Values estimated by a neural network for real and hypothetical materials (not simulated directly).

compound & space group & case & method & remark & result \\
\hline
VN(100)–ML arsenene interface & - & - & ML-r²SCAN+rVV10 with HSE06 band edges & this method failed a lab check & electron barrier 0.35 eV \\
HfMnCu4 (110) surface & No. 216 & - & ML-DFT-r2SCAN & - & work function 4.37 eV \\
BeAlTiN3 & Cc & (130) surface & ML-DFT-r2SCAN & - & surface energy 2.04 J/m² \\
Ca2CoRh4Ge4 & No. 69 & - & ML-DFT-r2SCAN & - & plasma frequency 2.85 eV \\
LaScO2 & No. 166 & - & ML-DFT-PBEsol & - & shear modulus 58 GPa \\
C12H20Cl2Ta2O2Pd & No. 4 & - & ML-r²SCAN+rVV10 & - & hole mass 13.2 m_e \\
AgV2O6 & No. 15 & - & ML-DFT-r2SCAN & - & mean electron effective mass 4.7 electron masses \\
a-Ge2SbS7 & - & - & ML-DFT-HSE06 & a learned potential made the glass & estimated gap without tail states 2.89 eV \\
Zr4Ce3N & No. 127 & - & ML-DFT-r2SCAN & - & resistivity at 300 K 105 μΩ cm \\
interface of InGaAs (In content 81.25%) with AlAs (substrate: Si0.75Ge0.25(001)) & - & - & ML-HSE06 with spin–orbit coupling & this method failed a lab check & electron barrier from the first layer into the second 0.54 eV \\
C10H14N4S2 & P21/c & (110) surface & ML-DFT-r2SCAN & - & ionization potential 5.44 eV \\
Rb6Y3LuSb2Te12 & No. 4 & - & ML-r²SCAN+rVV10 & - & mean electron effective mass 0.67 electron masses \\
a-SiB0.852 (density 1.971 g/cm³) & - & - & ML-DFT-r2SCAN & a learned potential made the glass & static dielectric constant 17.0 \\
Ba3Ti2O7 & No. 42 & Nb on the Ti site & ML-DD-RSH-CAM & further charges may be stable & transition level above valence band (+1/0) 4.17 eV \\
Ba5Al6V4O24 & No. 98 & - & ML-DFT-HSE06 & - & electronic permittivity 2.98 \\
MnIn2TeO8 & No. 65 & - & ML-r²SCAN+U & - & shear modulus 83 GPa \\
Cmc2_1 Al4CO4(010) deposited on 4H SiC(10-10), fit 3 & - & - & ML-r²SCAN+rVV10 with HSE06 band edges & - & valence offset (film less substrate) -1.71 eV \\
Ta2B on GaP(001) & - & - & ML-r²SCAN with HSE06 band edges & this method failed a lab check & electron barrier 1.05 eV \\
Ag2TeO3 & C2/m & - & ML-r²SCAN+rVV10 & - & formation energy -0.64 eV per atom \\
Pnma Cr3C2(001) deposited on Fd-3m NdPt2(111), fit 2 & - & - & ML-r²SCAN+rVV10 & this method failed a lab check & work of separation 3.61 J/m² \\
P6_3/mmc Mg(0001) deposited on R-3m UO2F2(0001) & - & - & ML-r²SCAN+rVV10 & this method failed a lab check & work of separation 1.78 J/m² \\
C16H6O8Pb2 & No. 12 & C monovacancy & ML-r²SCAN+rVV10 with HSE06 band edges & further charges may be stable & transition level above valence band (+1/0) 0.19 eV \\
a-GeSbTeS (atomic ratio Ge:Sb:Te:S = 8:16:71:5) & - & - & ML-r²SCAN+D3 & a learned potential made the glass & formation energy 0.03 eV/atom \\
CsNaThBr6 & P-31c & - & ML-r²SCAN and r²SCAN+rVV10 & - & static dielectric constant 5.76 \\